Approximate values from a learned model for real and hypothetical materials (not first-principles results).

| Formula | Space group | Theory | Result |
|---|---|---|---|
| RhAsS | Pbca | ML-HSE06, on the structure from r²SCAN+rVV10 | electronic permittivity in HSE06 14.9 |
| Cs2NaPrCl6 | Fm-3m | ML-hybrid DFT (HSE06) | electronic permittivity 2.66 |
| Al₆Ba₄O₁₃ | I-43m | ML-hybrid DFT (HSE06) | electronic permittivity 2.65 |
| NiCsCl₃ | P6₃/mmc | ML-r²SCAN+U+rVV10 and HSE06 | electronic permittivity 3.04 |
| Sr₆Sb₂O₁₁ | I-4 | ML-DFT (r2SCAN) | electronic permittivity 3.46 |
| ZnHfF₆ | R-3 | ML-hybrid DFT (HSE06) | electronic permittivity 2.10 |
| MoNa₂O₄ | Fd-3m | ML-r²SCANh | electronic permittivity 2.75 |
| Re₂MnO₈ | C2/m | ML-hybrid DFT (HSE06) | electronic permittivity 3.21 |
| AlAsO4·H2O | P-1 | ML-DFT (r2SCAN) | electronic permittivity by r2SCAN 2.82 |
| MgCdCuO3 | P3m1 | ML-hybrid DFT (HSE06) | electronic permittivity 4.52 |
| Re₂WTe₄ | P-1 | ML-DFT (r2SCAN) | electronic permittivity by r2SCAN 15.7 |
| Rb7Mg8Br21Cl2 | C2 | ML-hybrid DFT (HSE06) | electronic permittivity 2.90 |
| BTa₇O₁₉ | P-6c2 | ML-DFT (r2SCAN) | electronic permittivity by r2SCAN 4.76 |
| ZrAgRbS₃ | Cmcm | ML-DFT (r2SCAN) | electronic permittivity by r2SCAN 6.75 |
| MnGa2TeS3 | P1 | ML-hybrid DFT (HSE06) | electronic permittivity 5.89 |
| Cs2Mg4Ti6O15 | C2/m | ML-r²SCANh | electronic permittivity 4.36 |